# Neural-network predictions for real and hypothetical materials (not first-principles results)

Crystal & Space group & Case & Theory & Remark & Result \\
\hline
Li6Ti2O7 & P-1 & - & ML-r²SCAN & - & mean electron mass 2.9 electron masses \\
Np2O2Cl4F & Cmmm & - & ML-r²SCAN & - & plasma frequency 1.33 eV \\
monoclinic Al1 Na3 O8 P2 & C2/m, monoclinic & - & ML-HSE06 & - & estimated band gap 6.84 eV \\
triclinic C$_{15}$H$_{15}$N$_{3}$S & P$\bar{1}$, triclinic & point defect $\mathrm{N_{i}}$ & ML-HSE06 & further charges may be stable & transition level above valence band (0/-1) 2.34 eV \\